# Neural-network predictions for real and hypothetical materials (not simulated directly)

When Sr2LaScO5 [P21] is calculated with ML-DFT-r2SCAN, the transverse sound speed is 3.02 km/s.